interface between Y₂C and O-terminated diamond (001)
functional: ML-r2SCAN with HSE06 band edges
remark: this method failed a lab check
φBn: 3.92 eV

stannite SnCdCu₂Te₄, Mg_Cu
functional: ML-HSE06
remark: further charges may be stable
transition level ε(+1/0) measured from the VBM: 0.68 eV

crystalline V3Hf on amorphous Al2O3 with 7 O/nm² between them
functional: ML-r2SCAN
remark: a learned potential made the glass; this method failed a lab check
effective work function: 3.50 eV

Ru₂Pd₁₈Co₃Zn (space group Immm)
functional: ML-r2SCAN
plasma energy ħω_p: 3.74 eV